According to ML-r²SCAN, Mg2Al6CoPt in No. 22 has an unscreened plasma energy of the conduction electrons of 4.1 eV.
According to ML-r²SCAN, ScCu6Zn5 in No. 65 has an unscreened plasma energy of the conduction electrons of 5.5 eV.
According to ML-r²SCAN, Mg3Al2 in P4132 has an unscreened plasma energy of the conduction electrons of 4.9 eV.
At the ML-r²SCAN level, F3Ir2Au in P4/mmm shows an unscreened plasma energy of the conduction electrons of 3.9 eV.